Machine-learning estimates for known or invented materials (not simulated directly).

Ca1 Cd1 O2 (space group #122)
functional: ML-DD-r2SCANH with spin-orbit coupling
estimated VBM–CBM gap: 3.8 eV